- monoclinic cesium hexachlorobismuthate(III) (Cs3BiCl6) (C2/c): ML-r2SCAN and r2SCAN+rVV10 static dielectric constant 7.4
- Ca3GeTe4 (Pmn21): ML-r2SCAN and r2SCAN+rVV10 static dielectric constant 31.1
- tetragonal CsLa2Y2TlTe4As2 (P-421m): ML-r2SCAN and r2SCAN+rVV10 static dielectric constant 18.9
- rhombohedral FeScY2O6 (R3): ML-r2SCAN+U and HSE06 static dielectric constant 18.9